# ML estimates for materials that may not exist (not simulated directly)

With ML-r2SCAN, we obtain for CaMn₈Ag₄ [I4/mmm] an interband ε2 (5 eV) of 5.00.
With ML-r2SCAN, we obtain for Sc₁₀Co₆Sn₃Pd₄Au₅ [R3̄m] an interband ε2 (5 eV) of 9.0.
With ML-r2SCAN+rVV10, we obtain for Ta₂NiS₆ [C2/m] an interband ε2 (5 eV) of 9.7.
With ML-r2SCAN, we obtain for SrLa₇ [Fm3̄m] an interband ε2 (5 eV) of 2.45.
Calculations on Mn₂Cr₂Ir₃Pt₉ [P6̄m2] with ML-r2SCAN yield an interband ε2 (5 eV) of 6.71.
Calculations on Mg₁₃ScPd₄Au₂ [Pm] with ML-r2SCAN yield an interband ε2 (5 eV) of 3.33.
With ML-r2SCAN, we obtain for Ti₂Cu₃Sn₂Pd [C2/m] an interband ε2 (5 eV) of 10.2.
Calculations on Ca₂InGa [Fm3̄m] with ML-r2SCAN yield an interband ε2 (5 eV) of 4.70.